Surrogate-model predictions

Crystal  Method  Work of separation W_sep [J/m^2]
strontium(101̄1) covered by NbPd₃(101)  surrogate r²SCAN+rVV10  2.7